Estimated by a model fitted to DFT

{"compound": "wurtzite gallium(III) nitride", "space_group": "#186", "system": "Cr_i–Cu_Ga complex", "method": "ML-estimated HSE06", "binding energy Eb (Fermi level in the middle of the gap, positive means attraction) [eV]": 2.87}
{"compound": "h-BN", "space_group": "P63/mmc", "system": "C on B's site next to Sb on B's site", "method": "ML-estimated HSE06", "binding energy Eb ((C_B–Sb_B)^{+} formed from C_B^{+} + Sb_B^{0}, positive means attraction) [eV]": 0.81}
{"compound": "diamond cubic silicon", "system": "N_i–B_Si complex", "method": "ML-estimated HSE06", "binding energy Eb (Fermi level at the conduction band minimum, positive means attraction) [eV]": 0.31}
{"compound": "wurtzite aluminum nitride", "space_group": "#186", "system": "Zn_Al–Re_Al complex", "method": "ML-estimated HSE06", "binding energy Eb (neutral pair from neutral constituents, positive means attraction) [eV]": 3.1}
{"compound": "hexagonal La2O3", "space_group": "P-3m1", "system": "Be on La's site next to Zn on La's site", "method": "ML-estimated HSE06", "binding energy Eb ((Be_La–Zn_La)^{0} formed from Be_La^{+} + Zn_La^{-}, positive means attraction) [eV]": 0.82}
{"compound": "zinc-blende GaAs", "space_group": "F-43m", "system": "Hf on Ga's site next to Zr on Ga's site", "method": "ML-predicted HSE06", "binding energy Eb ((Hf_Ga–Zr_Ga)^{2+} formed from Hf_Ga^{+} + Zr_Ga^{+}, positive means attraction) [eV]": -0.24}
{"compound": "m-zirconium dioxide", "system": "Be_Zr–As_Zr complex", "method": "estimated HSE06", "binding energy Eb (Fermi level in the middle of the gap, positive means attraction) [eV]": 0.87}
{"compound": "polar orthorhombic hafnia", "space_group": "#29", "system": "Co_i–Lu_Hf complex", "method": "surrogate HSE06", "binding energy Eb ((Lu_Hf–Co_i)^{+} formed from Lu_Hf^{-} + Co_i^{2+}, positive means attraction) [eV]": 0.54}